Estimates, from a fitted model

Students should remember that Ba<sub>3</sub>Sb<sub>2</sub> has an ML-estimated band gap of 0.65 eV.

Working with Sn<sub>0.9</sub>Ti<sub>0.1</sub>O<sub>2</sub>? Remember its ML-estimated band gap E_g is 3.84 eV.

K<sub>2</sub>RuO<sub>3</sub> has an ML-estimated band gap of 0.8 eV at room temperature.

We study Zn<sub>2</sub>Ga<sub>2</sub>S<sub>5</sub>, whose ML-estimated band gap energy is 3.4 eV.